According to ML-r2SCAN with HSE06 band edges, Dy substituting for Ru in Ru₈ThCa₂Se₂₀ [I422, tetragonal] (remark: further charges may be stable; 4f levels left out) has an acceptor level (−1/0) above Ev of 0.40 eV.
At the ML-HSE06 level, a C atom occupying a P lattice site (CP) in ordered InAs0.75P0.25 [P-43m] (remark: further charges may be stable) shows an acceptor level (−1/0) above Ev of 0.03 eV.
At the ML-r2SCAN with HSE06 band edges level, interstitial N (N(i)) in Ca6N3I2Br [P-3m1] (remark: further charges may be stable) shows an acceptor level (−1/0) above Ev of 1.93 eV.
At the ML-DD-RSH-CAM level, C vacancy in GaGeCN [R3m] (remark: further charges may be stable) shows an acceptor level (−1/0) above Ev of 2.54 eV.
At the ML-r2SCAN+rVV10 with HSE06 band edges level, Se on Ga's site in Sr2Ga2Se5 [Pna21] (remark: further charges may be stable) shows an acceptor level (−1/0) above Ev of 1.13 eV.
According to ML-r2SCAN with HSE06 band edges, Mg on Ga's site in Ga2O3 [R-3c] (remark: further charges may be stable) has an acceptor level (−1/0) above Ev of 1.01 eV.
At the ML-r2SCAN+rVV10 with HSE06 band edges level, Mg on Al's site in CuAlTe2 [I-42d] (remark: further charges may be stable) shows an acceptor level (−1/0) above Ev of 0.05 eV.
According to ML-r2SCAN with HSE06 band edges, C on P's site in BeZnSi2P4 [I-4] (remark: further charges may be stable) has an acceptor level (−1/0) above Ev of 0.06 eV.
At the ML-r2SCAN with HSE06 band edges level, Hf on S's site in TlAlGeS3 [P21/m] (remark: further charges may be stable) shows an acceptor level (−1/0) above Ev of 0.57 eV.
At the ML-HSE06 level, a Na vacancy defect (VNa) in ordered Na0.5Li0.5CeS2 [Imma] (remark: further charges may be stable) shows an acceptor level (−1/0) above Ev of 0.38 eV.
At the ML-HSE06 level, Li on Ca's site in CaZn2As2 [P-3m1] (remark: further charges may be stable) shows an acceptor level (−1/0) above Ev of 0.02 eV.
According to ML-r2SCAN with HSE06 band edges, Ho on Zn's site in ZnS [R3m] (remark: further charges may be stable; 4f levels left out) has an acceptor level (−1/0) above Ev of 3.44 eV.
According to ML-HSE06, a C atom occupying an O lattice site (CO) in ordered AgGa0.5Al0.5O2 [P-3m1] (remark: further charges may be stable) has an acceptor level (−1/0) above Ev of 1.93 eV.
According to ML-DD-RSH-CAM, Cl on Te's site in GaTe [P63/mmc] (remark: further charges may be stable) has an acceptor level (−1/0) above Ev of 0.65 eV.
According to ML-HSE06, Ni on Hf's site in Mg2HfO4 [C2/m] (remark: further charges may be stable) has an acceptor level (−1/0) above Ev of 1.29 eV.
At the ML-r2SCAN+rVV10 with HSE06 band edges level, an O atom occupying an As lattice site (OAs) in Fr7SbAs8PtPb7 [P63/m] (remark: further charges may be stable) shows an acceptor level (−1/0) above Ev of 0.63 eV.
According to ML-HSE06, a Li vacancy defect (VLi) in LiZn(HfO3)(OH) [Pmn21] (remark: further charges may be stable) has an acceptor level (−1/0) above Ev of 0.72 eV.
According to ML-HSE06, antisite Sr on the S sublattice (SrS) in SrCu2SiS4 [P3121] (remark: further charges may be stable) has an acceptor level (−1/0) above Ev of 2.21 eV.
At the ML-HSE06 level, a F vacancy defect (VF) in lithium hexafluorogallate [Pna21] (remark: further charges may be stable) shows an acceptor level (−1/0) above Ev of 7.19 eV.
At the ML-HSE06 level, a C atom occupying a N lattice site (CN) in Ba2Si5N8 [Pmn21] (remark: further charges may be stable) shows an acceptor level (−1/0) above Ev of 1.42 eV.
According to ML-HSE06, a Mn atom occupying a Hf lattice site (MnHf) in Sr7Hf(BO3)6 [R-3] (remark: further charges may be stable) has an acceptor level (−1/0) above Ev of 1.54 eV.
According to ML-DD-RSH-CAM, a C atom occupying an As lattice site (CAs) in Sr3As4 [Fdd2] (remark: further charges may be stable) has an acceptor level (−1/0) above Ev of 1.14 eV.
At the ML-HSE06 level, a Sc atom occupying a Si lattice site (ScSi) in Cu2HgSiSe2S2 [Fmm2] (remark: further charges may be stable) shows an acceptor level (−1/0) above Ev of 0.08 eV.
At the ML-DD-RSH-CAM level, a Zn atom occupying a Cu lattice site (ZnCu) in ordered CuAlSe0.5S1.5 [C2] (remark: further charges may be stable) shows an acceptor level (−1/0) above Ev of 3.37 eV.
According to ML-r2SCAN with HSE06 band edges, interstitial Nb (Nb(i)) in scandium niobate [C2/c] (remark: further charges may be stable) has an acceptor level (−1/0) above Ev of 4.17 eV.
At the ML-HSE06 level, antisite F on the Li sublattice (FLi) in LiCaRhF6 [P-31c] (remark: further charges may be stable) shows an acceptor level (−1/0) above Ev of 2.15 eV.
At the ML-HSE06 level, antisite N on the Re sublattice (NRe) in MgReN2 [P63/mmc] (remark: further charges may be stable) shows an acceptor level (−1/0) above Ev of 0.58 eV.
At the ML-r2SCAN+rVV10 with HSE06 band edges level, a N atom occupying a Se lattice site (NSe) in CsSm2AgSe4 [Cmcm] (remark: further charges may be stable; 4f levels left out) shows an acceptor level (−1/0) above Ev of 0.13 eV.
At the ML-HSE06 level, a Ni atom occupying an O lattice site (NiO) in ScInO3 [R-3] (remark: further charges may be stable) shows an acceptor level (−1/0) above Ev of 4.11 eV.
According to ML-r2SCAN with HSE06 band edges, a S atom occupying an O lattice site (SO) in yttria [C2/m] (remark: further charges may be stable) has an acceptor level (−1/0) above Ev of 5.43 eV.
According to ML-r2SCAN with HSE06 band edges, a Mo atom occupying a S lattice site (MoS) in platinum(II) sulfide [P42/m] (remark: further charges may be stable) has an acceptor level (−1/0) above Ev of 0.85 eV.